A fitted model's guesses for known or invented materials.

| compound | space group | theory | cohesive energy [eV per atom] |
|---|---|---|---|
| BaRuSn3 | I4mm | ML-DFT-r2SCAN | 3.98 |
| Sc2Se2S | P-3m1 | ML-DFT-r2SCAN | 5.19 |
| Hf3Ti21Ga12Ag4Pt8 | R3m | ML-DFT-r2SCAN | 5.00 |
| SiTe3P4W6 | P6_3mc | ML-r2SCAN+rVV10 | 5.77 |
| Mg3PtZn | Pmmn | ML-DFT-r2SCAN | 2.92 |
| Na5Y3Bi2O10 | C2/m | ML-r2SCAN+rVV10 | 5.08 |
| ordered Hf0.5Zr1.5N | Amm2 | ML-DFT-r2SCAN | 6.88 |
| CaPtTeO6 | C2/c | ML-DFT-r2SCAN | 4.55 |
| C12H12CuN12 | C2/c | ML-DFT-r2SCAN | 4.74 |
| MgRhSi2 | Cmcm | ML-DFT-r2SCAN | 4.64 |
| FrK2SiF7 | P4/mbm | ML-r2SCAN+rVV10 | 4.61 |
| CuSc2(As2O7)2 | P2_1/c | ML-DFT-r2SCAN | 4.92 |
| Mg2SbN3 | Imm2 | ML-DFT-r2SCAN | 3.91 |
| Sc2AlZnGa2Cu2 | Imm2 | ML-DFT-r2SCAN | 3.79 |
| Sc4InGa12Ru2Au | Cm | ML-DFT-r2SCAN | 3.91 |
| SrMg3Ag2 | P6/mmm | ML-r2SCAN+rVV10 | 2.45 |
| SrGeCa2Cl8 | P-1 | ML-r2SCAN+rVV10 | 4.09 |
| Mn4IrGe3 | Pmm2 | ML-DFT-r2SCAN | 4.17 |
| ScTi | Pmmn | ML-DFT-r2SCAN | 4.29 |
| MgMnBi2Se4Br2 | C2/m | ML-r2SCAN+rVV10 | 3.29 |
| Sr4ZnTb | P-1 | ML-DFT-r2SCAN | 2.14 |
| MnTi2S4 | Fd-3m | ML-DFT-r2SCAN | 4.96 |
| CrTa23O48 | P1 | ML-DFT-r2SCAN | 7.41 |
| CaMg2Ga | P4/nmm | ML-DFT-r2SCAN | 2.35 |